Surrogate-model predictions

- zinc-blende SiGe (F-43m), P on the Si site next to a Zn atom occupying a Si site, an ordered alloy: ML-HSE06 energy lowering upon pairing, P_Si(+1) + Zn_Si(-1) → P_Si–Zn_Si(0) 0.4 eV
- monoclinic HfO2, Al_Hf-Mn_i complex: ML-HSE06 pair binding energy (Al_Hf(-1) + Mn_i(+2) → Al_Hf–Mn_i(+1)) 1.64 eV
- diamond (C), interstitial Li next to interstitial Li: estimated HSE06 fixed-charge binding energy for Li_i(0) + Li_i(+1) → Li_i–Li_i(+1) 1.36 eV
- θ-Al2O3, Al vacancy beside P at an Al site: ML-estimated HSE06 charge-neutral pair binding energy 8.01 eV
- zircon-type ZrSiO4, Sr on Zr's site next to W on Zr's site: ML-HSE06 (remark: shallow levels aren't counted) -1/-2 ionization level above the VBM 4.53 eV
- 4H-SiC, Co atom at an interstitial site beside a S_Si substitution: estimated HSE06 (remark: shallow levels aren't counted) transition level above valence band (+3/+2) 0.87 eV
- ZnO, vanadium diffusing interstitially, +5 charge state: ML-estimated r2SCAN migration barrier 1.54 eV
- HfZrO4 (Pc), Se on O's site next to Zn on Zr's site, an ordered alloy: ML-estimated HSE06 binding energy (positive if they attract) (Se_O(+6) + Zn_Zr(0) → Se_O–Zn_Zr(+6)) 3.64 eV
- monoclinic ZrO2, Sr on Zr's site next to interstitial Li: estimated HSE06 binding energy (positive if they attract) (Sr_Zr(0) + Li_i(+1) → Sr_Zr–Li_i(+1)) 0.34 eV
- diamond-cubic Ge, In on Ge's site next to Mg on Ge's site: estimated HSE06 binding energy (positive if they attract) (In_Ge(-1) + Mg_Ge(-2) + 3 h⁺ → In_Ge–Mg_Ge(0)) 0.11 eV
- β-Si3N4, N vacancy as a nearest neighbour of S at a site normally held by N: surrogate HSE06 binding energy (positive if they attract) (between neutral defects) 3.32 eV
- zinc-blende GaAs (F-43m), Li atom at an interstitial site beside F at an As site: ML-HSE06 (remark: shallow levels aren't counted) +3/+1 ionization level above the VBM 0.29 eV
- rock-salt MgO, single Li atom replacing Mg with substitutional As on the O site as its nearest neighbour: ML-predicted HSE06 (remark: shallow levels aren't counted) transition level above valence band (+6/+4) 0.08 eV
- wurtzite GaN, Cd_Ga-O_i pair: ML-predicted HSE06 equilibrium binding energy at mid-gap 0.01 eV
- cubic Y2O3 (Ia-3), Al on the Y sublattice next to La substituting for Y: estimated HSE06 (remark: shallow levels aren't counted) +1/0 charge-state transition energy above the VBM 0.89 eV
- GaSb (F-43m), migration of interstitial tantalum, zinc-blende, charge 0: ML-r2SCAN rate-limiting migration barrier 1.37 eV